# Output of a DFT surrogate (not calculations)

| Crystal | Space group | Theory | Valence-band spin-splitting coefficient α [eV Å] |
|---|---|---|---|
| NaAgGeS$_3$ | Cc | ML-r2SCAN with spin–orbit coupling | 0.0800 |
| SbCl$_5$ | I4/mmm | ML-r2SCAN with spin–orbit coupling | 0.0000 |
| ThSiO$_4$ | I4$_1$/amd | ML-r2SCAN with spin–orbit coupling | 0.0000 |
| Ra$_5$Ta$_4$O$_{15}$ | P-3m1 | ML-r2SCAN with spin–orbit coupling | 0.0000 |
| YCl2F | P63/mmc | ML-r2SCAN with spin–orbit coupling | 0.0000 |
| RbC$_2$N$_7$O$_6$ | P-1 | ML-r2SCAN with spin–orbit coupling | 0.0000 |
| MgAl2Br8 | C2/c | ML-r2SCAN with spin–orbit coupling | 0.0000 |
| RbTeF5 | C2/c | ML-r2SCAN with spin–orbit coupling | 0.0000 |
| Ra$_2$AcBiO$_6$ | R-3 | ML-r2SCAN with spin–orbit coupling | 0.0000 |
| AgAlPo$_2$ | P-1 | ML-r2SCAN with spin–orbit coupling | 0.0000 |
| NaMg$_4$Sb$_3$ | P4/mmm | ML-r2SCAN with spin–orbit coupling | 0.0000 |
| Fr$_2$TlScF$_6$ | Pcca | ML-r2SCAN with spin–orbit coupling | 0.0000 |
| Sc$_5$AgSe$_8$ | I-4 | ML-r2SCAN with spin–orbit coupling | 0.0876 |
| Al$_4$Cu$_2$Hg$_3$N$_2$O$_7$ | P-1 | ML-r2SCAN with spin–orbit coupling | 0.0000 |
| H22IrC19N10 | I-4 | ML-r2SCAN with spin–orbit coupling | 0.1051 |
| C7H7ClN2S | P-1 | ML-r2SCAN with spin–orbit coupling | 0.0000 |